Surrogate-model predictions

We ran estimated r2SCAN+rVV10 on a film of cubic YH2(111) on cubic GaSb(110) (remark: this method failed a lab check: work of separation) and found that its work of separation is 1.09 J/m^2.
When Pm-3m SrHg(110) on Im-3m V(100) is calculated with estimated r2SCAN+rVV10, the work of separation is 1.92 J/m^2.
We ran estimated r2SCAN+rVV10 on P63/mmc NiSb(10-11) on R-3m RbHoSe2(0001) (remark: this method failed a lab check: work of separation) and found that its work of separation is 0.37 J/m^2.
When a film of TaN(10-11) (P-62m) on tetragonal NbAs(103) is calculated with estimated r2SCAN+rVV10, the work of separation is 2.09 J/m^2.
When a film of trigonal Ta2N(11-2-1) on hexagonal TaB2(0001) is calculated with estimated r2SCAN+rVV10, the work of separation is 5.07 J/m^2.
We ran estimated r2SCAN+rVV10 on Ir(001)/TiSi2(001) (C49 structure) (remark: this method has passed no lab check, and failed one on pairs that react) and found that its work of separation is 5.28 J/m^2.
When R-3 BaSnF6(01-12) on Fm-3m Cs2ZrCl6(100) is calculated with estimated r2SCAN+rVV10, the work of separation is 0.28 J/m^2.
When a film of SiC(111)B (F-43m) on trigonal CaI2(0001) is calculated with estimated r2SCAN+rVV10, the work of separation is 0.31 J/m^2.
When Pm-3m ThRh3(100) on P63/mmc Mg(0001) is calculated with estimated r2SCAN+rVV10, the work of separation is 4.02 J/m^2.
When a film of cubic LaPb3(111) on tetragonal YVO4(100) is calculated with estimated r2SCAN+rVV10 (remark: this method failed a lab check: work of separation), the work of separation is 0.94 J/m^2.
We ran estimated r2SCAN+rVV10 on a film of trigonal Ge2Sb2Te5(0001) on trigonal SrMg2N2(0001) and found that its work of separation is 0.51 J/m^2.
We ran estimated r2SCAN+rVV10 on a film of tetragonal Gd2BiO2(001) on orthorhombic HfGe2(010) and found that its work of separation is 2.74 J/m^2.